Compound  Space group  Functional  Polaronic electron mass [m₀]
CaSiN2 (calcium silicon nitride)  P21/c, no. 14  ML-DFT-r2SCAN  1.26
Sr(OH)Br  P63mc  ML-DFT-r2SCAN  0.62
Li7Gd2Sn8Se14S5  C2/c, no. 15  ML-r2SCAN+rVV10 and r2SCAN  0.59
Bi4V2O11  P-1, no. 2  ML-DFT-r2SCAN  5.9